Compound	Symmetry	System	Method	Result
K2Sb2Se3Te	P1	T/K = 300	ML-r2SCAN+rVV10	percentage contribution of four-phonon processes to the scattering of heat-carrying phonons 13.7
IrPdSc3	Pmmn	-	ML-DFT (r2SCAN)	plasma frequency along the direction where it is lowest 2.54 eV